Calculated results with some random noise added

β-Ga2O3, nearest-neighbor pair of substitutional Zn on the Ga sublattice and F on the O site
functional: approximate HSE06
binding energy for F_O(+1) + Zn_Ga(0) → F_O–Zn_Ga(+1): 0.17 eV

monoclinic HfO2, complex of a Mg atom occupying a Hf site and a H atom at an interstitial site
functional: approximate HSE06
-1/-3 thermodynamic level (from VBM): 4.82 eV

α-quartz SiO2, C on O's site next to C on Si's site
functional: approximate HSE06
remark: C_O–C_Si(-2) has rearranged away from the named sites
reaction energy gain for C_O(-2) + C_Si(0) → C_O–C_Si(-2): 1.74 eV

silicon, C substituting for Si immediately neighbouring In occupying one Si site
functional: approximate HSE06
binding energy at E_F = the conduction band's bottom: 0.54 eV

α-Al2O3, C_O-Y_Al pair
functional: approximate HSE06
remark: C_O–Y_Al(+4) may not be converged; the host may rearrange around C_O–Y_Al(+4); C_O(+4) may not be converged
complex binding energy for total charge +4: 1.17 eV